Formula & Space group & Theory & Conduction-band effective mass [m0] \\
\hline
Li2TaNbO4 & Pmma, orthorhombic & ML-DFT-r2SCAN & 1.63 \\
CuScSiS4 & I-4, tetragonal & ML-DFT-r2SCAN & 1.91 \\
InCl2F & Immm, orthorhombic & ML-r2SCAN+rVV10 & 0.46 \\
K5Te2W3F30 & Fmmm, orthorhombic & ML-r2SCAN+U & 18.6 \\
LiCaScF6 & P4_2nm, tetragonal & ML-DFT-r2SCAN & 18.2 \\
Mg3BN3 (magnesium boronitride) & P6_3/mmc, hexagonal & ML-r2SCAN, without spin-orbit coupling, over all directions & 0.34 \\
CsLaSeS & R3m, rhombohedral & ML-r2SCAN+rVV10 & 0.59 \\
Mg2MnI6 & P-31m, trigonal & ML-r2SCAN+U+rVV10 & 1.87 \\
Ca4Te3S & P-4m2, tetragonal & ML-r2SCAN+rVV10 & 0.66 \\
CsCu2Br2Cl & Cmcm, orthorhombic & ML-r2SCAN+rVV10 & 0.38 \\
NaTlSn2F6 & C2/c, monoclinic & ML-DFT-r2SCAN & 0.96 \\
ZnCo2SnRh2S9 & Cc, monoclinic & ML-DFT-r2SCAN & 1.42 \\
Na3Sc3Bi2SeS9 & P-1, triclinic & ML-r2SCAN+rVV10 & 0.86 \\
Y3Rh2Al3O12 & Ia-3d, cubic & ML-DFT-r2SCAN & 3.3 \\
LiMn2FeO6 & C2/m & ML-r2SCAN+U & 2.58 \\
AgNiP3O9 & C2 & ML-r2SCAN+U & 7.5 \\
NbOI2Br & C2/m, monoclinic & ML-r2SCAN+rVV10 & 3.0 \\
Na3YBi4Se6S3 & P21 & ML-r2SCAN+rVV10 & 0.31 \\
BiCo3O8 & C2/m, monoclinic & ML-r2SCAN+U & 2.35 \\
C12H9F4NS & P-1, triclinic & ML-r2SCAN+rVV10 & 5.8 \\
K2InCl3 & Pmmn, orthorhombic & ML-r2SCAN+rVV10 & 0.80 \\
TiMn4Br3F9 & Fm-3m, cubic & ML-r2SCAN+U & 20.9 \\
C12H10Li2O6 & C2/c & ML-r2SCAN+rVV10 & 4.2 \\
C6H10CuLi2O11 & P-1, triclinic & ML-r2SCAN+rVV10 & 25.0 \\
Ba3Ga2ZrO8 & P-3m1 & ML-DFT-r2SCAN & 0.70 \\
Na2Nb2O5F2 & P-43n, cubic & ML-DFT-r2SCAN & 0.91 \\
FrNdF6 & P-1, triclinic & ML-DFT-r2SCAN & 19.0 \\
Na2AgLuI6 & P-1, triclinic & ML-r2SCAN+rVV10 & 0.94 \\
Fr2LiTaTi2Tl2S12 & P4/nmm, tetragonal & ML-r2SCAN+rVV10 & 1.77 \\
Ca3CuNb2O9 & C2/m, monoclinic & ML-DFT-r2SCAN & 3.2 \\
Ba3MnBr2F6 & C2/m, monoclinic & ML-r2SCAN+rVV10 & 0.59 \\
C6H10Cl2As4 & P21/c & ML-r2SCAN+rVV10 & 1.53 \\